Surrogate-model predictions

Compound; Theory; Remark; W_sep [J/m²]
Pm-3n Mo3Si(110) on R-3m Pt2Te3(0001); ML-r²SCAN+rVV10; -; 2.34
cubic BaMoO₃(111)/hexagonal C(0001); ML-r²SCAN+rVV10; -; 1.38
monoclinic MoO₂(100)/rhombohedral IrF₃(101̄4); ML-r²SCAN+rVV10; this method failed a lab check: work of separation; 2.49
hexagonal Ru₇B₃(101̄0)/rhombohedral Ga₂O₃(101̄1); ML-r²SCAN+rVV10; this method failed a lab check: work of separation; 2.39
face-centered cubic Al(111)/cubic PrH₂(110); ML-r²SCAN+rVV10; -; 1.26
hexagonal V₂AlC(0001)/β-BaCu₄S₃(010); ML-r²SCAN+rVV10; this method failed a lab check: work of separation; 2.46
body-centered cubic K(110)/WC-type ZrTe(101̄0); ML-r²SCAN+rVV10; -; 0.79
hexagonal ScTe(101̄1)/cubic LuPd(110); ML-r²SCAN+rVV10; -; 1.65
Im-3m Fe(100) on Pm-3m HoTl(111); ML-r²SCAN+rVV10; -; 2.83
hexagonal TiSe(101̄0)/3C-Ag(110); ML-r²SCAN+rVV10; -; 0.96
CuAu-I-type MnPt(001)/orthorhombic Ru₅Si₃(010); ML-r²SCAN+rVV10; -; 4.08
cubic ScPd₃(100)/hexagonal MoN(101̄0); ML-r²SCAN+rVV10; -; 3.67
cubic FeNi₃(111)/orthorhombic Ni₂Si(101); ML-r²SCAN+rVV10; -; 4.29
hexagonal Re(101̄0)/cubic Ca₃SnO(110); ML-r²SCAN+rVV10; this method failed a lab check: work of separation; 1.88
P4/mmm CoPt(101) on Cmcm VB(010); ML-r²SCAN+rVV10; -; 4.79
Au(111) on top of CaMoO₄(001) (scheelite structure); ML-r²SCAN+rVV10; this method failed a lab check: a work of adhesion's change between two substrates; 0.44
Im-3m Fe(111) on Fm-3m Th(100); ML-r²SCAN+rVV10; -; 4.14
I41/amd YSi2(101) on Fm-3m Xe(111); ML-r²SCAN+rVV10; this method failed a lab check: work of separation; 0.22
Pnma Nb2C(100) on Cmcm FeAl6(001); ML-r²SCAN+rVV10; -; 4.28
Fm-3m VH2(111) on Cmmm BiTi8O7(010); ML-r²SCAN+rVV10; -; 1.88
hexagonal BaAgP(101̄0)/SiC(100) [F4̄3m]; ML-r²SCAN+rVV10; -; 2.85
P63/mmc Be(10-11) on Pm-3m YPt3(100); ML-r²SCAN+rVV10; -; 4.79
Ni(001) on NaCl(110) (rock salt structure); ML-r²SCAN+rVV10; this method failed a lab check: a work of adhesion's change between two substrates; 0.74
hexagonal NbSi₂(0001)/cubic YB₁₂(111); ML-r²SCAN+rVV10; -; 4.4